Estimated by a model fitted to DFT

{"compound": "monoclinic HfO2", "system": "silicon incorporated on the hafnium sublattice complexed with manganese incorporated on the hafnium sublattice", "method": "estimated HSE", "remark": "shallow levels aren't counted", "E_CBM - E(2+/+) [eV]": 5.07}
{"compound": "alpha-quartz GeO2", "space_group": "P3_121, no. 152", "system": "nitrogen incorporated on the oxygen sublattice complexed with chlorine incorporated on the oxygen sublattice", "method": "ML-predicted HSE", "remark": "shallow levels aren't counted", "E(2+/+) - E_VBM [eV]": 0.74}
{"compound": "SiC", "space_group": "F-43m", "system": "In migration by the vacancy mechanism, 3C, on C's site, paired with a vacancy of C, charge -2", "method": "ML-predicted r²SCAN", "migration barrier [eV]": 4.77}
{"compound": "anatase TiO2", "space_group": "I4_1/amd, no. 141", "system": "iron at an interstitial site complexed with nitrogen incorporated on the oxygen sublattice", "method": "ML-HSE", "pairing energy (isolated defects minus complex) for (N_O-Fe_i)^••••••• from N_O^••••• + Fe_i^•• [eV]": -0.76}